# Surrogate-model predictions

Task: estimate the ML-r²SCAN result for Tl3TaO4 [Imm2].
Answer: hole effective mass 1.36 mₑ

Q: What does ML-r²SCAN give for LiYAlB6 [#51]?
A: The Drude plasma energy ħΩ_p is 4.14 eV.

Q: What does ML-r²SCAN give for the (1 1 0) face of Ru3Al [#123]?
A: The vacuum work function is 4.80 eV.

Task: estimate the ML model of a dielectric-dependent hybrid + SOC result for La0.5Bi0.5InO3/NaSbO3 on KTaO3(001) (remark: this method failed a lab check).
Answer: valence band step from NaSbO3 to La0.5Bi0.5InO3 1.38 eV

Task: estimate the ML-r²SCAN result for TaPd3 on GaN(000-1).
Answer: energy per unit interface area 1.52 J/m^2

Q: What does ML-r²SCAN give for Ca2Ni4GaSn3 [P-4m2]?
A: The predicted E_gap is 0.00 eV.

Q: What does ML-HSE give for Ba2CoMoO6 [#225]?
A: The optical dielectric constant is 4.90.

Q: What does ML-r2SCAN+rVV10 give for GdNb2O6F [#74]?
A: The ΔEf is -3.31 eV atom⁻¹.

Task: estimate the ML-r2SCAN+rVV10 result for I4mm Pb2ZrTiO6(110) [perovskite (100)] on Pnma NdScO3(101), fit 2 (remark: this method failed a lab check).
Answer: work of interfacial separation 2.60 J/m^2

Task: estimate the ML-r2SCAN+rVV10 with HSE06 band edges result for Pm-3m LaB6(111) on Pm-3m BaZrO3(100) (remark: this method failed a lab check).
Answer: Schottky barrier to the conduction band 1.14 eV

Q: What does ML-HSE06, on the structure from r2SCAN give for TiNbRhO6 [#8]?
A: The optical dielectric constant is 6.28.

Task: estimate the ML model of a learned potential result for As39Ge23Te30Se8 glass.
Answer: mass density 4.96 g/cm^3